Machine-learning estimates, not calculations

Crystal & Method & Remark & W$_{sep}$ [J/m^2] \\
\hline
I4/mmm Sr4As2O(101) on R-3m RbSmS2(0001) & surrogate r²SCAN+rVV10 & - & 0.6 \\
P-4m2 InGaAs$_2$(100) [zincblende (110)] covered by Fm-3m AcH$_2$(110) & surrogate r²SCAN+rVV10 & this method failed a lab check: work of separation & 1.6 \\
Im-3m Mo(110) covered by I4$_1$/amd Mo$_2$N(100) & surrogate r²SCAN+rVV10 & - & 4.4 \\
Amm2 BaTiO$_3$(010) covered by P4/nmm TmOI(001) & surrogate r²SCAN+rVV10 & - & 0.3 \\
P-3m1 Ta$_2$C(10-10) covered by P6$_3$/mmc Ru(0001) & surrogate r²SCAN+rVV10 & - & 5.9 \\
Fm-3m Co$_2$MnSn(100) covered by Fm-3m PmPo(100) & surrogate r²SCAN+rVV10 & - & 2.4 \\
Pbam Y$_4$C$_5$(110) covered by Fm-3m Pd(111) & surrogate r²SCAN+rVV10 & - & 3.3 \\
P2$_1$/m Nb$_2$Se$_3$(10-1) covered by Pm-3m RuAl(110) & surrogate r²SCAN+rVV10 & - & 1.7 \\
P4/mbm Mo3B2(100) on I-42d CuInTe2(001) & surrogate r²SCAN+rVV10 & this method failed a lab check: work of separation & 2.7 \\
Fm-3m ZrC(100) covered by Fm-3m Pt(110) & surrogate r²SCAN+rVV10 & - & 3.7 \\
Tl(0001) on an YTaO$_4$(−111) substrate & surrogate r²SCAN+rVV10 & this method failed a lab check: a work of adhesion's change between two substrates & 0.4 \\
P4$_2$/mnm RuIn$_3$(001) covered by P6/mmm BaAg$_5$(0001) & surrogate r²SCAN+rVV10 & this method failed a lab check: work of separation & 1.7 \\
P6$_3$/mcm Zr$_5$Al$_3$C(10-10) covered by Pm-3m SrMg(110) & surrogate r²SCAN+rVV10 & - & 1.9 \\
Cmcm YBO$_3$(100) covered by Fd-3m C(111) & surrogate r²SCAN+rVV10 & - & 1.1 \\
I-42d AgGaSe$_2$(101) covered by Pnma FeB(110) & surrogate r²SCAN+rVV10 & this method failed a lab check: work of separation & 1.4 \\
Pnma NiSi(011) covered by Pmn2$_1$ WTe$_2$(001) & surrogate r²SCAN+rVV10 & - & 0.7 \\
P-62m TaN(10-10) covered by Pm-3m LaPb$_3$(110) & surrogate r²SCAN+rVV10 & - & 2.5 \\
Pm-3m Ti$_3$InN(100) covered by I-4 Ni$_3$P(110) & surrogate r²SCAN+rVV10 & - & 3.8 \\
I4$_1$/amd Sn(101) covered by Pm-3m YB$_6$(111) & surrogate r²SCAN+rVV10 & - & 1 \\
Pbam Pb$_3$O$_4$(100) covered by Pnnm Zr$_2$Se(110) & surrogate r²SCAN+rVV10 & this method failed a lab check: work of separation & 4.3 \\
Cmc2$_1$ HfGeTe$_4$(010) covered by P4/nmm TmOI(001) & surrogate r²SCAN+rVV10 & - & 0.2 \\
P-4m2 Si$_3$Ge(112) [diamond structure (110)] covered by P-4m2 InGaP$_2$(112) [zincblende (110)] & surrogate r²SCAN+rVV10 & - & 2.6 \\
C2/c LiTa$_3$O$_8$(110) covered by P6$_3$/mmc Mg(10-11) & surrogate r²SCAN+rVV10 & this method failed a lab check: work of separation & 0.9 \\
R-3m RbYS$_2$(10-11) covered by P4$_2$/mnm IrO$_2$(110) & surrogate r²SCAN+rVV10 & this method failed a lab check: work of separation & 0.5 \\